Values estimated by a neural network for materials that may not exist (not simulated directly)

Rb2SrU2O7 (space group No. 139), vacancy on the O sublattice (VO) by ML-DD-RSH-CAM (remark: further charges may be stable) => transition level above valence band (0/-1) 4.56 eV
chalcopyrite-type zinc tin antimonide, Li substitutional on Zn (LiZn) by ML-DD-RSH-CAM (remark: further charges may be stable) => transition level above valence band (0/-1) 0.00 eV
Li5TaO5 (space group No. 12), Hf substitutional on Ta (HfTa) by ML-HSE06 (remark: further charges may be stable) => transition level above valence band (0/-1) 0.71 eV
Cu2ZnSiTeS3 (space group No. 8), Ga substitutional on Si (GaSi) by ML-r²SCAN with HSE06 band edges (remark: further charges may be stable) => transition level above valence band (0/-1) 0.07 eV
LiNbO3-type magnesium metastannate, Mn substitutional on Sn (MnSn) by ML-HSE06 (remark: further charges may be stable) => transition level above valence band (0/-1) 3.01 eV
MgZnS2 (space group No. 160), Zn-on-S antisite defect (ZnS) by ML-DD-RSH-CAM (remark: further charges may be stable) => transition level above valence band (0/-1) 3.98 eV
Cu3TaTe4 (space group P-43m), Fe on Ta's site by ML-HSE06 (remark: further charges may be stable) => transition level above valence band (0/-1) 0.45 eV
Ga4Sb3As (space group No. 215), Si substitutional on As (SiAs) by ML-DD-RSH-CAM (remark: further charges may be stable) => transition level above valence band (0/-1) 0.00 eV
Sr3Ca2Cu2As4 (space group P-3m1), Sr vacancy by ML-r²SCAN with HSE06 band edges (remark: further charges may be stable) => transition level above valence band (0/-1) 0.00 eV
C14H19N3 (space group No. 4), vacancy on the N sublattice (VN) by ML-HSE06 (remark: further charges may be stable) => transition level above valence band (0/-1) 3.52 eV
RbTbO2 (space group No. 166), As substitutional on O (AsO) by ML-r²SCAN with HSE06 band edges (remark: further charges may be stable; 4f levels left out) => transition level above valence band (0/-1) 2.97 eV
GaHfSe3 (space group P-3m1), N on Se's site by ML-r²SCAN with HSE06 band edges (remark: further charges may be stable) => transition level above valence band (0/-1) 0.07 eV